# Neural-network predictions for real and hypothetical materials

With ML-r²SCAN, we obtain for Co3MgPr (I-4m2) (remark: 4f levels left out) a predicted E_gap of 0.00 eV.
With ML-r²SCAN+rVV10, we obtain for Ca2Mn7Cu4Ir (P63mc) a predicted E_gap of 0.00 eV.